These calculated values have been blurred a little, so none is exact.

The value we adopt for the approximate r²SCAN dopant energy at the interface relative to that in bulk GaAs of Mn incorporated on Al or Ga sites at the Al0.25Ga0.75As/GaAs(001) heterojunction interface (1.56×10¹⁴ per cm²) is about 0.06 eV.
Using approximate r²SCAN, we find that the minimum segregation energy for La in Pt at 900 K is -3.39 eV.
The value we adopt for the approximate HSE06 energy barrier for migration along [0 0 1] of diffusion of the Si_{Ge}-V_{Ge} complex in rutile germanium dioxide (No. 136, charge state -4) is about 2.34 eV.
For a system consisting of rhombohedral RbSmSe2(0001) deposited on cubic SrF2(111) (remark: 4f levels left out), the approximate r2SCAN+rVV10 with HSE06 band edges valence band offset of the film with respect to the substrate is about 7.19 eV.
System: Pd migration by the interstitial mechanism in YF3 (Pnma, orthorhombic, charge 0); functional: approximate r²SCAN; upper-bound migration barrier for 3D percolation: 0.6 eV.
For Mo(110) deposited on β-silicon nitride-type Si3N4(0001) (remark: this method failed its lab check), the work of separation W_sep at the approximate r2SCAN+rVV10 level of theory is about 3.11 J m-2.
In the case of hexagonal MnTe(0001) deposited on orthorhombic Ag5SbS4(110), the conduction band offset of the film with respect to the substrate from approximate r2SCAN+rVV10 with HSE06 band edges is 1.46 eV.
Within the approximate HSE06 approximation, the metastable trap level Et − Ev (0/1-) for C on O's site next to Zr on Hf's site in monoclinic HfO2 (P21/c) takes the value about 3.31 eV.
[approximate r²SCAN] The relative energy when substituting for In in the first InP atomic layer (main interface site = 0) for Mg incorporated on Ga or In sites at the In0.5Ga0.5As/InP(001) heterojunction interface (1.43×10¹⁴ per cm²) is about 0.04 eV.
Q: What is the approximate r²SCAN minimum energy found with respect to the nearest pair for charge 0 and defect–defect distance 4.01 Å for C on Ge's site next to Sn on Ge's site in diamond-cubic Ge (Fd-3m)? A: 0.2 eV.
Modelling PtRu on top of a-Al2O3 (remark: a learned potential made the glass) with approximate r²SCAN, one finds that the work of separation W_sep without relaxation is about 1.89 J m-2.
In the approximate PBE0 description of F incorporated on the O sublattice next to an O-site vacancy in cubic yttrium oxide (remark: at or just beyond a band edge in HSE06), the trap level Et − Ev (2-/3-) is 6.31 eV.
In the case of Ge incorporated on Ga or In sites at the In0.5Ga0.5As/InP(001) heterojunction interface (1.43×10¹⁴ per cm²), the dopant energy at the interface relative to that in bulk InP from approximate HSE06 is about -0.21 eV.
The approximate HSE06 number for the binding energy for EF at the CBM (> 0 is attractive) of C incorporated on the O sublattice next to Y incorporated on the Hf sublattice in ferroelectric orthorhombic hafnium oxide is about -1.15 eV.
Approximate r²SCAN | diffusion of interstitial Be in 3C-silicon carbide (No. 216, charge state +2) | migration barrier for 3D percolation | about 2.42 eV
As for Ga on Ge's site next to Sb on Ge's site in rutile GeO2 (P42/mnm), the binding energy for neutral pair from neutral constituents (> 0 is attractive) with approximate HSE06 comes out at 3.8 eV.
The short answer is that the approximate r²SCAN trap level Et − Ev (0/1-) for a Mg substitutional next to a P substitutional in cubic diamond (carbon) is about 2.48 eV.
Within approximate PBE0, the binding energy for Hf_{Al}^{1+} + Mg_{Al}^{1-} -> (Hf_{Al}-Mg_{Al})^{0} (> 0 is attractive) for Hf incorporated on the Al sublattice next to Mg incorporated on the Al sublattice in θ-alumina comes to 0.77 eV.
